ML estimates for real and hypothetical materials (not first-principles results)

ML-r2SCAN+rVV10 gives a film of Mo(110) on OsB2(110) (ruthenium diboride structure) (remark: this method failed a lab check) a work of separation of 5.01 J/m². ML-r2SCAN predicts that melt-quenched amorphous Sn7Ge21Se72 (remark: a learned potential made the glass) has a static dielectric constant of 9.0. ML-r2SCAN+rVV10 gives TbMgBi2 (P4/nmm) a bulk modulus of 54 GPa. ML-HSE06 predicts that AgNOS(0 1 0) (C2/c) (from the bulk band edges) has an ionization potential of 6.09 eV. ML-r2SCAN+D3 predicts that melt-quenched amorphous Ga9Si40Te26Se25 (remark: a learned potential made the glass) has an estimated gap without tail states of 1.60 eV. ML-r2SCAN gives Au2Ca3Co (P4/mmm) a formation energy of -0.46 eV/atom. an ML model of a learned potential predicts that amorphous Y48Si45La7 oxide has a density of 4.13 g/cm³. ML-r2SCAN gives AgCuMn4S8 (F-43m) (remark: without LO-TO splitting) a highest zone-center phonon of 358 cm-1. ML-r2SCAN gives BiInS3 (R3c) (temperature: 300) a mean lattice thermal conductivity with one isotope of each element at 300 K by the Boltzmann equation in r2SCAN of 1.56 W/(m K). ML-r2SCAN+rVV10 with HSE06 band edges gives perovskite GdScO3(001) contacted by fcc Cu(110), fit 2 (remark: this method failed a lab check; 4f levels left out) an electron barrier of 3.24 eV. ML-r2SCAN gives the a-HfO2/CoGa interface (remark: a learned potential made the glass) a unrelaxed work of separation of 1.02 J/m². ML-r2SCAN+rVV10 gives MoO5Sn (P-1) an estimated band gap of 2.18 eV. an ML model of a dielectric-dependent hybrid+SOC predicts that the β-(InxGa1−x)2O3 (x = 0.25)/β-(AlxGa1−x)2O3 (x = 0.25) heterojunction, (001) orientation, at the in-plane lattice constant of β-Al0.75Ga1.25O3 (remark: this method failed a lab check) has an electron barrier from the first layer into the second of 0.83 eV. ML-r2SCAN predicts that HfMo2 on F-terminated diamond(100) has an interface energy of -1.52 J/m². ML-r2SCAN+rVV10 predicts that amorphous Ge54Zn23B23 oxide (remark: a learned potential made the glass) has a Young's modulus of 55 GPa. ML-r2SCAN+rVV10 with HSE06 band edges gives Fm-3m Co2MnSi(110) on P-3m1 BaMg2Bi2(0001) (remark: this method failed a lab check) an electron barrier of 0.27 eV.